Machine-learning estimates, not calculations

| Compound | System | Method | Remark | Location of ε(+1/0) above the valence band edge [eV] |
|---|---|---|---|---|
| alpha-GaN | In at a Ga site paired with Ta replacing a Ga atom | estimated HSE06 | shallow levels aren't counted | 2.99 |